Learned estimates of DFT results for materials that may not exist (not first-principles results)

| crystal | theory | remark | Young's modulus [GPa] |
|---|---|---|---|
| amorphous Fe53B36Zr11 | ML-r2SCAN | a learned potential made the glass; the modulus is about 15% above a fully relaxed glass's | 193 |
| amorphous (Nb2O5)0.46(SiO2)0.38(HfO2)0.161 | ML-r2SCAN+rVV10 | a learned potential made the glass | 67 |
| amorphous Sb30Si6Se41Te23 | ML-r2SCAN+rVV10 | a learned potential made the glass | 18 |
| amorphous (HfO2)0.534(TiO2)0.283(SiO2)0.136(Y2O3)0.047 | ML-r2SCAN+rVV10 | a learned potential made the glass | 126 |
| amorphous Ge50Ti38Au12 oxide | ML-r2SCAN+rVV10 | a learned potential made the glass | 65 |
| amorphous In17Ge42Te4S37 | ML-r2SCAN+rVV10 | a learned potential made the glass | 47 |
| amorphous (La2O3)0.602(B2O3)0.243(K2O)0.097(SiO2)0.058 | ML-r2SCAN+rVV10 | a learned potential made the glass | 67 |
| amorphous (TiO2)0.77(PbO)0.23 | ML-r2SCAN+rVV10 | a learned potential made the glass | 86 |